Surrogate-model predictions

At the ML-estimated r2SCAN+rVV10 level, LaMg3(111) [Fm-3m]/WSe2(0001) [P6_3/mmc] (remark: this method failed a lab check: work of separation) shows a work of separation of 0.89 J/m².